crystal & space group & functional & birefringence in the long-wavelength limit \\
\hline
Ca$_{6}$WO$_{6}$(BO$_{3}$)$_{2}$ & Cmcm, orthorhombic & ML-r²SCAN+rVV10 shifted to the HSE06 gap & 0.031 \\
CaSbF$_{5}$ & P2$_{1}$/c, monoclinic & ML-r²SCAN shifted to the HSE06 gap & 0.054 \\
NaTlGa2Cl8 & R-3 & ML-r²SCAN shifted to the HSE06 gap + spin-orbit coupling & 0.0062 \\
TbDy$_{9}$In$_{2}$O$_{18}$ & I4$_{1}$/a, tetragonal & ML-r²SCAN shifted to the HSE06 gap & 0.0052 \\
K$_{2}$YF$_{5}$ & Pnma, orthorhombic & ML-r²SCAN shifted to the HSE06 gap & 0.0055 \\
Na$_{2}$Li$_{2}$PuSe$_{4}$ & C2/m, monoclinic & ML-r²SCAN+rVV10 shifted to the HSE06 gap & 0.27 \\
GdTiSiO$_{5}$ & Pbam, orthorhombic & ML-r²SCAN+U shifted to the HSE06 gap & 0.050 \\
Ra2AuTiO4 & P4/mmm & ML-r²SCAN shifted to the HSE06 gap & 0.257 \\
C$_{7}$H$_{7}$BrOS & P2$_{1}$2$_{1}$2$_{1}$, orthorhombic & ML-r²SCAN+rVV10 shifted to the HSE06 gap & 0.177 \\
CaSb$_{2}$O$_{4}$ & Imma, orthorhombic & ML-r²SCAN shifted to the HSE06 gap & 0.104 \\
NiAlCrGeO$_{6}$ & R3, rhombohedral & ML-r²SCAN+U shifted to the HSE06 gap & 0.0143 \\
CsReVH6 & P312 & ML-r²SCAN+U+rVV10 shifted to the HSE06 gap & 0.39 \\